- orthorhombic PbCl<sub>2</sub> (001)/scheelite-type HfGeO<sub>4</sub> (001), lattice match 2: ML-r2SCAN+rVV10 minimum distance across the interface d<sub>min</sub> 2.59 Å
- pyrite-type PdSb<sub>2</sub> (100)/cubic Cu<sub>3</sub>TaSe<sub>4</sub> (100): ML-r2SCAN+rVV10 minimum distance across the interface d<sub>min</sub> 2.56 Å
- R-3m Sb(0001) on R-3m MgAl2Se4(0001): ML-r2SCAN+rVV10 minimum distance across the interface d<sub>min</sub> 3.78 Å
- tetragonal NbP (001)/cubic CoSi<sub>2</sub> (111): ML-r2SCAN+rVV10 minimum distance across the interface d<sub>min</sub> 2.46 Å
- α-Al (110)/tetragonal CuGaS<sub>2</sub> (110): ML-r2SCAN+rVV10 minimum distance across the interface d<sub>min</sub> 2.31 Å
- cubic PbS (100)/zircon-type NbBO<sub>4</sub> (100): ML-r2SCAN+rVV10 minimum distance across the interface d<sub>min</sub> 2.64 Å
- Pm-3m AuZn(110) on P-4m2 InGaSb2(001) [zincblende (100)]: ML-r2SCAN+rVV10 minimum distance across the interface d<sub>min</sub> 2.60 Å
- hexagonal LaSeF (0001)/tetragonal CuAlS<sub>2</sub> (110), lattice match 2: ML-r2SCAN+rVV10 minimum distance across the interface d<sub>min</sub> 1.89 Å
- γ′-Cu<sub>3</sub>Al (100)/tetragonal CuAlS<sub>2</sub> (101): ML-r2SCAN+rVV10 minimum distance across the interface d<sub>min</sub> 2.25 Å
- 4H SiC(10-10) on Fm-3m CeO2(111): ML-r2SCAN+rVV10 minimum distance across the interface d<sub>min</sub> 1.60 Å
- rhombohedral BaNiF<sub>6</sub> (10-10)/cubic CaTe (100): ML-r2SCAN+rVV10 minimum distance across the interface d<sub>min</sub> 2.12 Å
- orthorhombic ScGe<sub>2</sub> (010)/rhombohedral AgInO<sub>2</sub> (01-12), lattice match 2: ML-r2SCAN+rVV10 minimum distance across the interface d<sub>min</sub> 1.97 Å
- tetragonal Ta<sub>2</sub>B (101)/orthorhombic Ba<sub>3</sub>P<sub>4</sub> (110): ML-r2SCAN+rVV10 minimum distance across the interface d<sub>min</sub> 2.36 Å
- cubic ZrB<sub>12</sub> (111)/rhombohedral ZrCl<sub>2</sub> (0001): ML-r2SCAN+rVV10 minimum distance across the interface d<sub>min</sub> 3.11 Å
- face-centered cubic Ag (100)/hexagonal PtSn (10-10): ML-r2SCAN+rVV10 minimum distance across the interface d<sub>min</sub> 2.67 Å
- tetragonal ZnF<sub>2</sub> (100)/zinc-blende ZnTe (110): ML-r2SCAN+rVV10 minimum distance across the interface d<sub>min</sub> 2.02 Å
- R-3c Al2O3(0001) on R-3m RbLuSe2(0001): ML-r2SCAN+rVV10 minimum distance across the interface d<sub>min</sub> 2.69 Å
- β-W (100)/antiperovskite Ti<sub>3</sub>AlC (100): ML-r2SCAN+rVV10 minimum distance across the interface d<sub>min</sub> 2.11 Å
- tetragonal MgF<sub>2</sub> (110)/hexagonal CuAlO<sub>2</sub> (11-20): ML-r2SCAN+rVV10 minimum distance across the interface d<sub>min</sub> 1.85 Å
- P63/mmc Hf(0001) on Pm-3m BaSnO3(100): ML-r2SCAN+rVV10 minimum distance across the interface d<sub>min</sub> 2.07 Å
- rock-salt MgO (100)/cubic CoSi<sub>2</sub> (111): ML-r2SCAN+rVV10 minimum distance across the interface d<sub>min</sub> 1.81 Å
- delafossite PtCoO<sub>2</sub> (01-12)/AlB2-type YSi<sub>2</sub> (10-11), lattice match 4: ML-r2SCAN+rVV10 minimum distance across the interface d<sub>min</sub> 1.74 Å
- cubic Ir (110)/cubic PtP<sub>2</sub> (100): ML-r2SCAN+rVV10 minimum distance across the interface d<sub>min</sub> 2.21 Å
- trigonal BaMg<sub>2</sub>As<sub>2</sub> (0001)/rhombohedral TlErS<sub>2</sub> (0001): ML-r2SCAN+rVV10 minimum distance across the interface d<sub>min</sub> 2.93 Å
- trigonal Ho<sub>2</sub>O<sub>2</sub>Se (0001)/TiO<sub>2</sub> (101) [I4<sub>1</sub>/amd]: ML-r2SCAN+rVV10 minimum distance across the interface d<sub>min</sub> 1.92 Å
- cubic HfB<sub>12</sub> (111)/orthorhombic LaOS (110): ML-r2SCAN+rVV10 minimum distance across the interface d<sub>min</sub> 1.69 Å
- hexagonal Mg (0001)/cubic TiPtGe (110): ML-r2SCAN+rVV10 minimum distance across the interface d<sub>min</sub> 2.66 Å
- stannite Ag<sub>2</sub>ZnSnS<sub>4</sub> (001)/TiO<sub>2</sub> (100) [P4<sub>2</sub>/mnm], lattice match 3: ML-r2SCAN+rVV10 minimum distance across the interface d<sub>min</sub> 2.38 Å
- fcc Rh (100)/orthorhombic RuP<sub>2</sub> (101): ML-r2SCAN+rVV10 minimum distance across the interface d<sub>min</sub> 2.25 Å
- hexagonal AuSn (0001)/tetragonal TeO<sub>2</sub> (100): ML-r2SCAN+rVV10 minimum distance across the interface d<sub>min</sub> 2.13 Å
- Im-3m Na(100) on Pm-3m TbMg(100), fit 2: ML-r2SCAN+rVV10 minimum distance across the interface d<sub>min</sub> 3.32 Å
- β-SiB<sub>3</sub> (110)/orthorhombic Nb<sub>2</sub>B<sub>3</sub> (010): ML-r2SCAN+rVV10 minimum distance across the interface d<sub>min</sub> 2.07 Å